# Neural-network predictions for possibly hypothetical materials

Task: estimate the ML-r²SCAN+rVV10 with HSE06 band edges result for R3̄m CdCN₂(011̄2)/Fd3̄m Gd₂Ti₂O₇(100) (remark: 4f levels left out).
Answer: valence offset (film less substrate) 1.66 eV

Task: estimate the ML-r²SCAN+rVV10 result for amorphous Hf46Zr40Ti14 oxynitride with 42% N (remark: a learned potential made the glass).
Answer: Young's modulus 157 GPa

Task: estimate the ML-r2SCAN result for a-Cu₄₀Ti₃₈Ir₁₇Co₅ (remark: a learned potential made the glass; the modulus is about 15% above a fully relaxed glass's).
Answer: Young's modulus 114 GPa

Task: estimate the ML-PBEsol result for SrEu₃Zn₂In₂B₃₉ (R3̄m, #166).
Answer: resistivity at 300 K 35.0 μΩ cm

Q: What does ML-r²SCAN with HSE06 band edges give for the SiGe(001)–TiNi₃ interface (remark: this method failed a lab check)?
A: The electron barrier is 0.62 eV.

Task: estimate the ML-PBEsol result for Sc₂ZnGa₉ (P4/mmm, #123).
Answer: shear modulus 23.6 GPa

Q: What does ML-r²SCAN+rVV10 with HSE06 band edges give for P4mm BaTiO₃(110)/I4̄2d CuInS₂(110)?
A: The valence offset (film less substrate) is -2.47 eV.

Q: What does ML-r²SCAN+D3 give for amorphous Ge31Se59S10 (remark: a learned potential made the glass)?
A: The predicted gap without tail states is 1.76 eV.

Task: estimate the ML-r²SCAN+rVV10 result for a Pnma Ir₂Si(010)/R3̄c LaCuO₃(112̄0) junction (remark: this method failed a lab check).
Answer: work of separation 3.28 J/m²

Task: estimate the ML-r²SCAN+rVV10 result for Al(111) deposited on rock salt-structured NaF(001) (remark: this method failed a lab check).
Answer: work of separation 0.30 J/m²

Q: What does ML-HSE06 + SOC give for the junction between GaAs and Zn₀.₁₂₅Mg₀.₈₇₅S₀.₈₇₅Se₀.₁₂₅, pseudomorphic on InAs(001) (remark: this method failed a lab check)?
A: The electron barrier from the first layer into the second is 0.96 eV.

Q: What does ML-r²SCAN with HSE06 band edges give for a H interstitial in ZnCO₃ (zinc carbonate) (R3̄c, #167) (remark: further charges may be stable)?
A: The transition level above valence band (+1/0) is 3.72 eV.

Task: estimate the ML-r2SCAN result for V₄NiB₄ (Immm, #71).
Answer: plasma frequency 3.17 eV

Q: What does ML-r²SCAN+U give for V₂Cu₅PbO₉ (P4mm, #99)?
A: The mean electron mass is 5.2 electron masses.

Task: estimate the ML-r²SCAN+rVV10 result for a-WO₃-Al₂O₃ (molar ratio 72.6:27.4) (remark: a learned potential made the glass).
Answer: Young's modulus 51.2 GPa

Q: What does ML-r²SCAN+rVV10 with HSE06 band edges give for CuZn(110) on Li-ended LiAlO2(101) (γ-LiAlO2 structure)?
A: The electron barrier is 2.87 eV.

Q: What does ML-r²SCAN+U give for the (101̄2) surface of PbBe₃O₄ (P6̄2c, #190)?
A: The ionization potential is 5.53 eV.

Task: estimate the ML-r2SCAN result for PtCu₂ (P6₃/m, #176).
Answer: predicted band gap 0.00 eV

Q: What does ML-r²SCAN+rVV10 give for a P6₃/mmc Pt₂B(101̄0)/Pna2₁ ZnCl₂(010) junction (remark: this method failed a lab check)?
A: The work of separation is 0.87 J/m².

Task: estimate the ML-r²SCAN with hybrid band edges result for the GaN–P₀.₈In₀.₂S₂.₃ interface (remark: a learned potential made the glass; this method failed a lab check).
Answer: electron barrier 2.06 eV

Q: What does ML-GW (G₀W₀@r²SCAN) give for NbVO₅ (Pnma, #62)?
A: The predicted band gap is 3.62 eV.

Q: What does ML-r²SCAN+rVV10 give for PdBi₂/1L MoTe₂?
A: The unrelaxed work of separation is 0.35 J/m².

Q: What does ML-r2SCAN give for the (011) surface of Y₂WO₆ (yttrium oxytungstate) (P2₁2₁2₁, #19) (from the bulk band edges)?
A: The ionization potential is 7.04 eV.

Q: What does ML-r2SCAN give for RbLi6NbO6 (R-3m)?
A: The mean electron mass is 4.1 electron masses.

Q: What does ML-r²SCAN+rVV10 give for the (100) surface of ordered Mg₀.₂₅Cd₀.₇₅S (P4̄3m, #215) (from the bulk band edges)?
A: The ionization potential is 6.01 eV.

Q: What does an ML model of a dielectric-dependent hybrid + SOC give for the junction between β-Al₀.₂₅In₀.₅Ga₁.₂₅O₃ and β-AlIn₀.₅Ga₀.₅O₃, pseudomorphic on β-Al₀.₇₅In₀.₂₅GaO₃(001) (remark: this method failed a lab check)?
A: The electron barrier from the first layer into the second is 0.31 eV.

Q: What does ML-r²SCAN+rVV10 give for an I4/mmm CaO₂(001)/Cmcm ZrGe₂(021) junction (remark: this method failed a lab check)?
A: The work of separation is 3.20 J/m².

Task: estimate the ML-r²SCAN+rVV10 with HSE06 band edges result for Fm3̄m Na₂S(110)/Fm3̄m SrCl₂(111).
Answer: valence offset (film less substrate) 1.95 eV

Q: What does ML-HSE06 + SOC give for the junction between Al₀.₅₆₂₅Ga₀.₄₃₇₅As and In₀.₁₈₇₅Al₀.₃₇₅Ga₀.₄₃₇₅As, pseudomorphic on AlP₀.₆₈₇₅Sb₀.₃₁₂₅(001) (remark: this method failed a lab check)?
A: The hole barrier from the first layer into the second is -0.15 eV.

Task: estimate the ML-r2SCAN result for the a-SiO₂/a-HfO₂ interface with Po–Ta oxide interlayer (cation ratio 50:50) (remark: a learned potential made the glass; this method failed a lab check; the HfO2 is largely crystalline).
Answer: threshold shift -0.803 V

Task: estimate the ML-HSE06 + SOC result for the junction between ZnSe and Al₀.₁₈₇₅Ga₀.₈₁₂₅As₀.₈₁₂₅P₀.₁₈₇₅, pseudomorphic on Ge(001) (remark: this method failed a lab check).
Answer: hole barrier from the first layer into the second -0.77 eV

Task: estimate the ML-r2SCAN result for Lu₃InC (Pmmm, #47).
Answer: plasma frequency 1.14 eV